Surrogate-model predictions

crystal	symmetry	case	method	result
rutile SnO2	P42/mnm	Mg on Sn's site next to Re on Sn's site	ML-estimated HSE06	energy gain upon Mg_Sn(-2) + Re_Sn(+2) → Mg_Sn–Re_Sn(0) 2.07 eV
4H-SiC	P63mc	Mn interstitial and substitutional B on the Si site on neighbouring sites	ML-predicted HSE06	binding energy for all-neutral constituents 3.61 eV